ZrMn6Sn6 in P6/mmm | ML-r²SCAN (remark: without LO-TO splitting) | ω_max(Γ) 262 cm^-1
orthorhombic KAcGe in Pnma | ML-r²SCAN (remark: without LO-TO splitting) | ω_max(Γ) 145 cm^-1
monoclinic LaRhGe in P21/c | ML-r²SCAN (remark: without LO-TO splitting) | ω_max(Γ) 249 cm^-1
monoclinic Ba5Nb4O15 in C2/m | ML-r²SCAN (remark: without LO-TO splitting) | ω_max(Γ) 841 cm^-1
orthorhombic Cs2CuVS4 in Fddd | ML-r2SCAN+rVV10 (remark: without LO-TO splitting) | ω_max(Γ) 478 cm^-1
monoclinic Sr2CoRhO5 in C2 | ML-r2SCANh (remark: without LO-TO splitting) | ω_max(Γ) 698 cm^-1
hexagonal MgWN2 in P63/mmc | ML-HSE (remark: without LO-TO splitting) | ω_max(Γ) 816 cm^-1
hexagonal AlGa2Co2RhO9 in P63/mcm | ML-r²SCAN (remark: without LO-TO splitting) | ω_max(Γ) 793 cm^-1
triclinic NbVW2S11 in P1 | ML-r²SCAN (remark: without LO-TO splitting) | ω_max(Γ) 533 cm^-1
Sr7B4TeO12 in P21 | ML-r2SCANh (remark: without LO-TO splitting) | ω_max(Γ) 1377 cm^-1
monoclinic CaZn15S16 in Pm | ML-r2SCAN+rVV10 (remark: without LO-TO splitting) | ω_max(Γ) 363 cm^-1
tetragonal BiAs2Pb3F17 in P4/nmm | ML-r2SCAN+rVV10 (remark: without LO-TO splitting) | ω_max(Γ) 653 cm^-1
rhombohedral Ru3Se4 in R-3 | ML-r²SCAN (remark: without LO-TO splitting) | ω_max(Γ) 272 cm^-1
triclinic MnV6CdNi2O19 in P-1 | ML-r2SCAN+U (remark: without LO-TO splitting) | ω_max(Γ) 956 cm^-1
orthorhombic PS2F in Cmmm | ML-r²SCAN (remark: without LO-TO splitting) | ω_max(Γ) 837 cm^-1
BaCaGeTeSe3 in P21/m | ML-r2SCAN+rVV10 (remark: without LO-TO splitting) | ω_max(Γ) 298 cm^-1
CsNaAsAuS4 in C2/c | ML-r2SCAN+rVV10 (remark: without LO-TO splitting) | ω_max(Γ) 423 cm^-1
Be20PoS19 in R3c | ML-r²SCAN (remark: without LO-TO splitting) | ω_max(Γ) 711 cm^-1
RbCuPtS3 in P-31m | ML-r2SCAN+rVV10 (remark: without LO-TO splitting) | ω_max(Γ) 354 cm^-1
monoclinic La2Be2O5 in C2/c | ML-HSE (remark: without LO-TO splitting) | ω_max(Γ) 849 cm^-1
monoclinic ZnInAlTe2Se2 in C2 | ML-r2SCAN+rVV10 (remark: without LO-TO splitting) | ω_max(Γ) 346 cm^-1
tetragonal Ba12Fe14O33 in I-4 | ML-PBE0 (remark: without LO-TO splitting) | ω_max(Γ) 778 cm^-1
LiReO4 in Cmc21 | ML-PBE0 (remark: without LO-TO splitting) | ω_max(Γ) 1052 cm^-1
Sc2Pd(SO4)2(TeO3)2 in P-1 | ML-r2SCAN+U (remark: without LO-TO splitting) | ω_max(Γ) 1181 cm^-1